Surrogate-model predictions

SiC, substitutional La on the C sublattice diffusing with a C vacancy in the -1 charge state, 3C
functional: estimated HSE06
long-range migration barrier: 5.33 eV

rutile GeO2, V_Ge defect adjacent to a single Ta atom replacing Ge
functional: surrogate HSE06
binding energy in the neutral charge state: 3.62 eV

wurtzite ZnO (P63mc), S substituting for O directly beside Sn occupying one Zn site
functional: surrogate HSE06
binding energy (positive if they attract) (S_O(0) + Sn_Zn(+1) + e⁻ → S_O–Sn_Zn(0)): -0.01 eV

wurtzite AlN (P63mc), nearest-neighbor pair of a Lu_Al substitution and substitutional C on the Al sublattice
functional: estimated HSE06
binding energy associated with C_Al(-3) + Lu_Al(0) → C_Al–Lu_Al(-3): 1.05 eV

α-quartz silicon(IV) oxide, substitutional niobium on the silicon site next to the vanadium interstitial
functional: ML-HSE06 hybrid DFT
remark: shallow levels aren't counted
trap level E_t − E_v (2+/3+): 2.22 eV

TiO2 (P42/mnm), Fe(Ti) diffusing via V(Ti) [-4], rutile
functional: estimated r2SCAN
rate-limiting migration barrier: 1.73 eV

diamond cubic Si (Fd-3m), substitutional indium on the silicon sublattice next to interstitial manganese
functional: surrogate HSE06
remark: shallow levels aren't counted
+1/0 level relative to the VBM: 0.84 eV

zinc-blende ZnSe, Ti_Zn-H_i pair
functional: ML-estimated HSE06
binding energy at E_F = the conduction band's bottom: 0.1 eV

sinoite (Si2N2O), C on Si's site next to Cu on Si's site
functional: ML-estimated HSE06
binding energy at E_F = the conduction band's bottom: -1.64 eV

diamond, complex of a Ga_C substitution and an O_C substitution
functional: ML-estimated HSE06
remark: shallow levels aren't counted
(-1/-2) level measured from the valence band maximum: 4.83 eV

zircon, ZrSiO4, I atom at an interstitial site [+1]
functional: ML-estimated HSE06
migration barrier: 0.29 eV

ZnS (F-43m), Ru_i(+1), zinc-blende
functional: surrogate r2SCAN
migration barrier: 0.75 eV

cubic BAs, nearest-neighbour pair of a single Cl atom replacing As and Ga occupying one B site
functional: estimated HSE06
reaction energy gain for Cl_As(+2) + Ga_B(0) → Cl_As–Ga_B(+2): 0.44 eV

monoclinic HfO2 (P21/c), Nb on Hf's site next to interstitial Cu
functional: ML-HSE06
remark: shallow levels aren't counted
transition level above valence band (0/-2): 5.13 eV

tungstenite (WS2) (P63/mmc), one As atom in place of a host S atom with the O interstitial as its nearest neighbour
functional: ML-predicted HSE06
binding energy at E_F = mid-gap: 0.13 eV

bixbyite In2O3 (Ia-3), nearest-neighbor pair of an O vacancy and a Se atom occupying an O site
functional: ML-estimated HSE06
energy gain upon Se_O(+4) + v_O(+2) → Se_O–v_O(+6): -1.74 eV

ZrO2 (P42/nmc), Zn migration by the interstitial mechanism, tetragonal, charge +2
functional: surrogate r2SCAN
long-range migration barrier: 1.68 eV

sapphire (Al2O3), Nb substituting for Al immediately neighbouring a vacant O site
functional: ML-estimated HSE06
pair binding energy (Nb_Al(-2) + v_O(-1) → Nb_Al–v_O(-3)): 2.69 eV

α-BeO, 1NN complex of a single Lu atom replacing Be with a single W atom replacing Be
functional: ML-HSE06
pair binding energy (Lu_Be(-1) + W_Be(-2) → Lu_Be–W_Be(-3)): 1.72 eV

crystalline InGaZnO4, with Ga and Zn ordered in rows, Ge on Zn's site next to interstitial Li
functional: ML-estimated HSE06
pair binding energy for a Fermi level at mid-gap: -0.72 eV

hafnon (HfSiO4), Be on Si's site next to Sr on Hf's site
functional: ML-predicted HSE06
energy gain upon Be_Si(0) + Sr_Hf(-2) → Be_Si–Sr_Hf(-2): 0.97 eV

SiGe, ordered as zinc blende (the real alloy is random), Be on Ge's site next to P on Si's site
functional: ML-predicted HSE06
defect-pair binding energy for Be_Ge(-2) + P_Si(+1) → Be_Ge–P_Si(-1): 0.92 eV

Cu2O, interstitial Re atoms, q = +2, cuprite
functional: ML-estimated HSE06
rate-limiting migration barrier: 1.32 eV

Hf0.5Zr0.5O2 in hafnia's polar orthorhombic form, with Hf and Zr in alternate (001) planes, Al_Zr-As_O pair
functional: ML-estimated HSE06
binding energy, neutral complex from neutral partners: 2.91 eV

In0.5Ga0.5As, with In and Ga in alternate (001) planes (the real alloy is mostly random), Cl_As-Lu_In pair
functional: surrogate HSE06
binding energy evaluated at mid-gap: 0.24 eV

wurtzite GaN (P63mc), nearest-neighbor pair of a Cu_i interstitial and La in place of one Ga atom
functional: ML-HSE06
binding energy of the pair in charge state +1: 0.33 eV

β-Ga2O3 (C2/m), complex of the O_Ga substitutional defect and Zn at a site normally held by Ga at nearest-neighbour separation
functional: ML-predicted HSE06
remark: shallow levels aren't counted
energy of the -1/-2 transition below the conduction band bottom: 0.87 eV

α-SnO (P4/nmm), manganese in place of one tin atom next to an iron atom at an interstitial site
functional: ML-predicted HSE06
remark: shallow levels aren't counted
transition level above valence band (+2/+1): 0.06 eV

YF3 (Pnma), vacancy-mediated Te diffusion, orthorhombic, on F's site, paired with a vacancy of F, charge 0
functional: ML-predicted r2SCAN
migration barrier: 1.81 eV

hexagonal La2O3 (P-3m1), complex of a K_i interstitial and a nitrogen interstitial
functional: ML-estimated HSE06
association energy for K_i(+1) + N_i(-1) → K_i–N_i(0): 0.39 eV

cubic BN, La_B substitution paired with selenium substituting for nitrogen
functional: ML-HSE06
binding energy of the pair in charge state +2: -0.03 eV

Y3Al5O12 (Ia-3d), Mo migration by the interstitial mechanism, garnet, charge +3
functional: ML-r2SCAN
long-range migration barrier: 1.45 eV